# Neural-network predictions for materials that may not exist (not calculations)

We ran ML-r²SCAN+rVV10 with HSE06 band edges on antiperovskite Na₃OCl(100) on α-CdP₂(100), lattice match 2 and found that its valence band lineup (Na₃OCl measured from CdP₂) is -1.49 eV. We ran ML-r2SCAN on Nb₃C in I4/mmm, no. 139 and found that its elastic shear modulus is 78 GPa. When the NaSr₈La₂AgSe₁₂(1 1 2) surface in C222, no. 21 is calculated with ML-r²SCAN+rVV10, the surface energy is 0.64 J/m². When AgMg₂AlS₄ in I4̄2m, no. 121 is calculated with ML-r²SCAN+rVV10 (remark: without LO-TO splitting), the maximum zone-center phonon frequency (no LO-TO splitting) is 429 cm^-1. When InGe₂C₂N in P3m1, no. 156 is calculated with ML-r2SCAN, the ion-clamped dielectric constant (r²SCAN) is 7.72. When a La dopant on a S site (La_S) in Be₂ZnSe₂S in Cmc2₁, no. 36 is calculated with ML-r²SCAN with HSE06 band edges (remark: further charges may be stable), the acceptor level (0/−1) above Ev is 2.55 eV. We ran ML-r²SCAN+rVV10 with HSE06 band edges on the vanadium nitride (100)/monolayer molybdenum disulfide contact (remark: this method failed a lab check) and found that its electron Schottky barrier is 0.22 eV. We ran ML-r²SCAN+rVV10 on a-Si₁₈.₃Hf₁₅O₆₆.₇ (remark: a learned potential made the glass) and found that its Young's modulus E is 85 GPa.